To the reader: each result here is what a machine-learned model estimates the named functional would give, not a calculation or measurement. Some random noise has been added.

We report the surrogate r2SCAN segregation energy (best interface site versus semiconductor bulk, negative values favour pile-up) for an interstitial Sc atom at the interface of SiGe(001) with an overlayer of MoIr3 (remark: an idealized interface) as about -3.14 eV.
The surrogate r2SCAN result for the solute segregation energy (energy with the dopant at its preferred interface site less that with it in the semiconductor) of a single As atom replacing Si located at the Si(001)/Ta2AlC boundary (remark: an idealized interface) is -0.57 eV.
Note that the surrogate HSE06 neutral-state binding energy for Si on the Ge sublattice immediately neighbouring Re at a site normally held by Ge in Ge is 0.3 eV.
For the defect-pair binding energy for a defect pair in SiGe, ordered as zinc blende (the real alloy is random) with the Ca-on-Si substitution next to an extra Cr atom between lattice sites (remark: all defects neutral), the surrogate HSE06 value is about 2.4 eV.
With the surrogate r2SCAN functional, the work of separation after relaxation for the Pd(111)/PtCoO2(11-20) (delafossite structure) interface with C at a coverage of 0.39 ML (remark: not checked against measurements) works out to 2.0 J/m².
Turning to a single H atom replacing Si immediately neighbouring Pt substituting for Ge in SiGe, ordered as zinc blende (the real alloy is random), the surrogate HSE06 association energy (energy released on pairing, with all species neutral) amounts to 1.5 eV.
With exchange and correlation described by surrogate r2SCAN, the solute segregation energy (energy with the dopant at its preferred interface site less that with it in the semiconductor) for a substitutional Sb atom at the interface between VSi2 (CrSi2 type) and Ge(001) (remark: an idealized interface) is -0.91 eV.
The surrogate r2SCAN+rVV10 relaxed separation work (lower of the values for leaving the impurity on the film or on the substrate) for the interface between Au(001) and Ru-ended RuSi(111) (caesium chloride structure) containing 6.8e14 O atoms per square centimetre (remark: this method has passed no lab check, and failed one on pairs that react) is 0.9 J/m².
The surrogate r2SCAN+rVV10 data give the work of separation (relaxed separated slabs minus the joined interface, per unit area, with the impurity on its preferred side) for Cu(111) bonded to TiSi-ended Mn5Si3-type Ti5Si3(10-11) with H impurities at 4.1e14 cm⁻² in between (remark: this method has passed no lab check, and failed one on pairs that react) as 2.5 J/m².
Density functional theory with surrogate HSE06 puts the pair stabilization energy (energy saved by combining two neutral defects into a neutral complex) for a pair of adjacent defects in β-Si3N4 comprising the In-on-Si substitution and Se on the N sublattice at about 5.16 eV.
